| Crystal | Theory | Remark | Result |
|---|---|---|---|
| Pnma CaZrO3(010) on F-43m InAs(100) | ML-r2SCAN+rVV10 with HSE06 band edges | - | band offset VBM(CaZrO3) − VBM(InAs) -2.97 eV |
| rhombohedral LiCoO2(0001)/rock-salt LuN(100) heterostructure | ML-r2SCAN+rVV10 with HSE06 band edges | - | band offset VBM(LiCoO2) − VBM(LuN) -2.11 eV |
| cubic SrO(100)/hexagonal AgCoO2(10-10) heterostructure | ML-r2SCAN+rVV10 with HSE06 band edges | - | band offset VBM(SrO) − VBM(AgCoO2) 0.78 eV |
| orthorhombic Ba3P4(010)/tetragonal Ba4As2O(001) heterostructure | ML-r2SCAN+rVV10 with HSE06 band edges | - | band offset VBM(Ba3P4) − VBM(Ba4As2O) -0.06 eV |
| rhombohedral RbTbSe2(10-11)/tetragonal BaHfN2(001) heterostructure | ML-r2SCAN+rVV10 with HSE06 band edges | 4f levels left out | band offset VBM(RbTbSe2) − VBM(BaHfN2) -2.00 eV |
| orthorhombic Sr2Si(100)/hexagonal MoSe2(0001) heterostructure | ML-r2SCAN+rVV10 with HSE06 band edges | - | band offset VBM(Sr2Si) − VBM(MoSe2) 0.96 eV |
| Pnma BaCO3(100) on P21/c TaON(111) | ML-r2SCAN+rVV10 with HSE06 band edges | - | band offset VBM(BaCO3) − VBM(TaON) -1.10 eV |
| rhombohedral NiBr2(0001)/monoclinic Y2SiO5(20-1) heterostructure | ML-r2SCAN+rVV10 with HSE06 band edges | - | band offset VBM(NiBr2) − VBM(Y2SiO5) -0.09 eV |
| Pnma TcP3(100) on P63mc CdS(0001)A | ML-r2SCAN+rVV10 with HSE06 band edges | - | band offset VBM(TcP3) − VBM(CdS) 0.99 eV |
| cation-ordered rock-salt Li3NbO4(100)/sulvanite-type Cu3TaTe4(100) heterostructure | ML-r2SCAN+rVV10 with HSE06 band edges | - | band offset VBM(Li3NbO4) − VBM(Cu3TaTe4) -2.71 eV |
| PuBr3-type DyCl3(010)/cubic ZnGa2O4(100) heterostructure | ML-r2SCAN+rVV10 with HSE06 band edges | 4f levels left out | band offset VBM(DyCl3) − VBM(ZnGa2O4) 0.85 eV |
| cubic MgSe2(100)/cuprite Cu2O(110) heterostructure, fit 2 | ML-r2SCAN+rVV10 with HSE06 band edges | - | band offset VBM(MgSe2) − VBM(Cu2O) -0.50 eV |
| I4/mmm Pr2O2Te(101) on F-43m GaAs(110) | ML-r2SCAN+rVV10 with HSE06 band edges | 4f levels left out | band offset VBM(Pr2O2Te) − VBM(GaAs) 0.98 eV |
| orthorhombic ZrGeTe4(010)/cubic BaSnO3(100) heterostructure, fit 2 | ML-r2SCAN+rVV10 with HSE06 band edges | - | band offset VBM(ZrGeTe4) − VBM(BaSnO3) 2.03 eV |
| P43212 Y2Ge2O7(001) on C2/c BiVO4(010) | ML-r2SCAN+rVV10 with HSE06 band edges | - | band offset VBM(Y2Ge2O7) − VBM(BiVO4) -1.08 eV |
| cubic SrS(100)/orthorhombic CaSO4(100) heterostructure | ML-r2SCAN+rVV10 with HSE06 band edges | - | band offset VBM(SrS) − VBM(CaSO4) 3.33 eV |
| cubic CuBr(100)/fluorite ThO2(111) heterostructure, fit 2 | ML-r2SCAN+rVV10 with HSE06 band edges | - | band offset VBM(CuBr) − VBM(ThO2) 2.28 eV |
| C2/c SrGeO3(11-1) on C2/c GdNbO4(110) | ML-r2SCAN+rVV10 with HSE06 band edges | 4f levels left out | band offset VBM(SrGeO3) − VBM(GdNbO4) -0.87 eV |
| orthorhombic CaZrO3(010)/stannite Ag2ZnSnS4(001) heterostructure | ML-r2SCAN+rVV10 with HSE06 band edges | - | band offset VBM(CaZrO3) − VBM(Ag2ZnSnS4) -1.46 eV |
| hexagonal K3As(0001)/tetragonal Ba2PbO4(112) heterostructure | ML-r2SCAN+rVV10 with HSE06 band edges | - | band offset VBM(K3As) − VBM(Ba2PbO4) 1.80 eV |
| F-43m GaN(110) on F-43m YPtSb(110), fit 3 | ML-r2SCAN+rVV10 with HSE06 band edges | - | band offset VBM(GaN) − VBM(YPtSb) -2.33 eV |
| α-Cr2O3(01-12)/1:2 ordered perovskite Ba3MgNb2O9(11-20) heterostructure | ML-r2SCAN+rVV10 with HSE06 band edges | - | band offset VBM(Cr2O3) − VBM(Ba3MgNb2O9) 1.02 eV |
| monoclinic ZrSe3(101)/hexagonal MoS2(0001) heterostructure | ML-r2SCAN+rVV10 with HSE06 band edges | - | band offset VBM(ZrSe3) − VBM(MoS2) 0.16 eV |
| rock-salt LiF(100)/tetragonal InGaP2(100) [zincblende (110)] heterostructure | ML-r2SCAN+rVV10 with HSE06 band edges | - | band offset VBM(LiF) − VBM(InGaP2) -5.08 eV |
| rhombohedral InGaZnO4(11-20)/hexagonal Li3As(0001) heterostructure | ML-r2SCAN+rVV10 with HSE06 band edges | - | band offset VBM(InGaZnO4) − VBM(Li3As) -2.69 eV |
| tetragonal MgF2(101)/monoclinic TaON(100) heterostructure, fit 2 | ML-r2SCAN+rVV10 with HSE06 band edges | - | band offset VBM(MgF2) − VBM(TaON) -3.57 eV |
| monoclinic As2Te3(100)/tetragonal BaWO4(001) heterostructure | ML-r2SCAN+rVV10 with HSE06 band edges | - | band offset VBM(As2Te3) − VBM(BaWO4) 3.14 eV |
| F-43m AlP(110) on P42/mnm SnO2(110), fit 2 | ML-r2SCAN+rVV10 with HSE06 band edges | - | band offset VBM(AlP) − VBM(SnO2) 2.10 eV |
| orthorhombic SrBi2Ta2O9(100)/rhombohedral RbNdO2(10-14) heterostructure | ML-r2SCAN+rVV10 with HSE06 band edges | 4f levels left out | band offset VBM(SrBi2Ta2O9) − VBM(RbNdO2) -0.58 eV |
| rock-salt KF(100)/monoclinic Ba2Bi2O5(100) heterostructure | ML-r2SCAN+rVV10 with HSE06 band edges | - | band offset VBM(KF) − VBM(Ba2Bi2O5) -3.29 eV |
| Pbcn CaB2O4(001) on I41/amd BaCu2O2(100) | ML-r2SCAN+rVV10 with HSE06 band edges | - | band offset VBM(CaB2O4) − VBM(BaCu2O2) -2.77 eV |
| P4/nmm TmOI(001) on C2/c SrAl4O7(100) | ML-r2SCAN+rVV10 with HSE06 band edges | 4f levels left out | band offset VBM(TmOI) − VBM(SrAl4O7) -0.14 eV |